Machine-learning estimates, not calculations

Within ML-HSE06 hybrid DFT, In on Si's site next to interstitial N in diamond cubic Si (Fd-3m) is found to have a binding energy E$_{b}$ (neutral pair from neutral constituents, energy released on pairing) of 1.45 eV.
A pair made of carbon substituting for oxygen and arsenic substituting for hafnium in monoclinic HfO$_{2}$ was studied in estimated HSE06 hybrid DFT, where its binding energy E$_{b}$ (n-type limit, E$_{F}$ = E$_{c}$, energy released on pairing) equals -0.66 eV.
A pair made of a gallium interstitial and iodine substituting for oxygen in β-Ga$_{2}$O$_{3}$ was studied in surrogate HSE06 hybrid DFT, where its binding energy E$_{b}$ (neutral pair from neutral constituents, energy released on pairing) equals -0.22 eV.